{"formula": "Ti(AsO4)F", "sg": "C2/c", "case": "at 300 K", "xc": "ML-r2SCAN", "κL (isotopically pure) [W m-1 K-1]": 5.6}
{"formula": "monoclinic F5MnSc", "sg": "C2/c", "case": "at 300 K", "xc": "ML-r2SCAN+U", "κL (isotopically pure) [W m-1 K-1]": 2.17}
{"formula": "BiMnSnO6", "sg": "Pc", "case": "at 300 K", "xc": "ML-r2SCAN+U", "κL (isotopically pure) [W m-1 K-1]": 7.8}
{"formula": "Cs2Al2Sb2O7", "sg": "P-3m1", "case": "at 300 K", "xc": "ML-r2SCAN", "κL (isotopically pure) [W m-1 K-1]": 2.59}
{"formula": "tetragonal Fr3Mg4RbSb4", "sg": "P4/nmm", "case": "at 300 K", "xc": "ML-r2SCAN+rVV10", "κL (isotopically pure) [W m-1 K-1]": 1.68}
{"formula": "orthorhombic B12C2Mg", "sg": "Pnma", "case": "at 300 K", "xc": "ML-r2SCAN", "κL (isotopically pure) [W m-1 K-1]": 36}
{"formula": "Ca2GaGeN", "sg": "P21/m", "case": "at 300 K", "xc": "ML-r2SCAN", "κL (isotopically pure) [W m-1 K-1]": 3.9}
{"formula": "cubic AgCl14KTi4", "sg": "Fm-3m", "case": "at 300 K", "xc": "ML-r2SCAN+U+rVV10", "κL (isotopically pure) [W m-1 K-1]": 0.61}
{"formula": "tetragonal AgIn2NaTe4", "sg": "I-4", "xc": "ML-r2SCAN+rVV10", "isotopically pure average lattice thermal conductivity at room temperature (r2SCAN, BTE) [W m-1 K-1]": 0.91}
{"formula": "Pb3V2O8", "sg": "C2", "case": "at 300 K", "xc": "ML-r2SCAN", "κL (isotopically pure) [W m-1 K-1]": 0.85}
{"formula": "triclinic Ba3Ga4O9", "sg": "P-1", "xc": "ML-r2SCAN", "isotopically pure average lattice thermal conductivity at room temperature (r2SCAN, BTE) [W m-1 K-1]": 1.79}
{"formula": "MgCdNiF6", "sg": "P-31c", "case": "at 300 K", "xc": "ML-r2SCAN+U", "κL (isotopically pure) [W m-1 K-1]": 5.5}
{"formula": "C6H12Cl2HgN4O3", "sg": "P-1", "case": "at 300 K", "xc": "ML-r2SCAN", "κL (isotopically pure) [W m-1 K-1]": 0.95}
{"formula": "rhombohedral Ba2SeTe", "sg": "R3m", "xc": "ML-r2SCAN+rVV10", "isotopically pure average lattice thermal conductivity at room temperature (r2SCAN, BTE) [W m-1 K-1]": 3.13}
{"formula": "tetragonal Al4Cl4O16Ra3Sr9", "sg": "P422", "case": "at 300 K", "xc": "ML-r2SCAN", "κL (isotopically pure) [W m-1 K-1]": 1.48}
{"formula": "ordered inverse spinel O4SnZn2", "sg": "P4122", "case": "temperature: 300", "xc": "ML-r2SCAN", "isotopically pure average lattice thermal conductivity at room temperature (r2SCAN, BTE) [W m-1 K-1]": 10.1}